Estimates, from a fitted model

ML-estimated formation enthalpy [eV/atom]
Zr₆MnSn₂: -0.48
Rb₃I₃SO₆F₁₂: -1.76
Ba₃CeS₂O₁₁: -2.82
Pr11Ga2Fe3O24: -3.15
CaSr(SiO₃)₂ (#15): -3.41
KZrYF₈: -4.00
BNF₆ (#14): -1.84
Ga3Si4: -0.02
NaCu₃S₂: -0.55
LiMg₃: -0.06
LuAu₅: -0.41
Al₂FePt: -0.69
Cs₂AgGdCl₆: -2.17
Ho₅Ce₃: -0.06
K₃Gd₂: 0.12
BaN: -0.64
MgFe₂: 0.02
Na2ReBr6: -1.06
Ti₂FePd: -0.41
Sc₂Sn₃PbS₁₀: -1.01
Tl2SiTe3: -0.27
Ga₅Si₃: -0.04
Ce₄IrZn: -0.45
SiNi₄: -0.37